Task: estimate the ML-DFT (r2SCAN) result for CsLuO2 [R-3m].
Answer: electron band mass 0.5 m₀

Q: What does ML-r2SCAN+rVV10 give for orthorhombic Cd2 Cl5 Rb1 [Cmcm]?
A: The electron band mass is 0.4 m₀.

Task: estimate the ML-r2SCAN+U result for CrZn4O11 [P21/c].
Answer: electron band mass 10 m₀

Q: What does ML-r2SCAN+rVV10 give for trigonal As1 Ge1 H1 [P3m1]?
A: The electron band mass is 0.26 m₀.